Estimates for ideal, clean interfaces

## P-3m1 Sm2O2S (0001) covered by Pnnm PtO2 (010)
surrogate r2SCAN+rVV10 results
work of separation: 2.04 J/m2

## Fm-3m InTe(100) on Fm-3m YSb(100)
surrogate r2SCAN+rVV10 results
work of separation: 0.97 J/m2

## P6/mmm TaB2 (10-11) covered by P-31c Ti6O (0001)
surrogate r2SCAN+rVV10 results
work of separation: 4.32 J/m2

## Fm-3m Ca (110) covered by I4/mcm Ta2B (001)
surrogate r2SCAN+rVV10 results
work of separation: 2.14 J/m2

## Pnnm Ti2Se (100) covered by Pm-3m YZn (100)
surrogate r2SCAN+rVV10 results
work of separation: 2.93 J/m2

## F-43m ZnSe (111)A covered by Pnma NiGe (101)
surrogate r2SCAN+rVV10 results
remark: this method failed a lab check: work of separation
work of separation: 0.97 J/m2

## R-3m PtCoO2(0001) on F-43m ZnTe(111)A
surrogate r2SCAN+rVV10 results
remark: this method failed a lab check: work of separation
work of separation: 2.57 J/m2

## P42/mnm IrO2 (100) covered by Fm-3m HfN (100)
surrogate r2SCAN+rVV10 results
work of separation: 4.19 J/m2

## I-42d ZnSnSb2 (110) covered by Pm-3n Nb3Te (110)
surrogate r2SCAN+rVV10 results
remark: this method failed a lab check: work of separation
work of separation: 3.14 J/m2

## Fm-3m HgPo(100) on R-3c AlF3(01-12)
surrogate r2SCAN+rVV10 results
remark: this method failed a lab check: work of separation
work of separation: 0.36 J/m2

## I4/mmm K2MgH4 (001) covered by Fm-3m LaTe (100)
surrogate r2SCAN+rVV10 results
remark: this method failed a lab check: work of separation
work of separation: 0.35 J/m2

## Fd-3m Ge (100) covered by Pm-3m HfRu (100)
surrogate r2SCAN+rVV10 results
remark: this method failed a lab check: work of separation
work of separation: 3.58 J/m2

## R-3m RbTbS2(10-14) on R-3m RbTbSe2(10-14)
surrogate r2SCAN+rVV10 results
work of separation: 1.03 J/m2

## Pnma ZrPtGe (001) covered by Im-3m W (110)
surrogate r2SCAN+rVV10 results
work of separation: 4.19 J/m2

## P-62m TaN (10-10) covered by Pnma Pt2Ge3 (100)
surrogate r2SCAN+rVV10 results
work of separation: 3.2 J/m2

## P21/m TaSe3 (001) covered by Pm-3m HfIr3 (100)
surrogate r2SCAN+rVV10 results
work of separation: 2.48 J/m2

## Immm Nb3B4 (001) covered by I4/mmm WSi2 (001)
surrogate r2SCAN+rVV10 results
work of separation: 5.01 J/m2

## P21/m Ir4Si5 (001) covered by P4/nmm TaMoN (001)
surrogate r2SCAN+rVV10 results
work of separation: 1.88 J/m2

## P42/mnm GeO2 (100) covered by Cmmm Ta5B6 (010)
surrogate r2SCAN+rVV10 results
remark: this method failed a lab check: work of separation
work of separation: 1.99 J/m2

## R-3m RbLuS2 (0001) covered by P6422 TaSi2 (10-11)
surrogate r2SCAN+rVV10 results
remark: this method failed a lab check: work of separation
work of separation: 0.41 J/m2

## I-42m Cu2CdGeTe4 (110) covered by Fm-3m Au (100)
surrogate r2SCAN+rVV10 results
remark: this method failed a lab check: work of separation
work of separation: 1.4 J/m2

## Pd(111) on Cu2O(111) (cuprite structure)
surrogate r2SCAN+rVV10 results
remark: this method failed a lab check: a work of adhesion's change between two substrates
work of separation: 2.2 J/m2

## Pnnm OsSb2 (010) covered by I41md NbP (101)
surrogate r2SCAN+rVV10 results
remark: this method failed a lab check: work of separation
work of separation: 2.87 J/m2

## I-42d CuGaSe2 (101) covered by P-4m2 InGaP2 (100) [zincblende (110)]
surrogate r2SCAN+rVV10 results
work of separation: 0.69 J/m2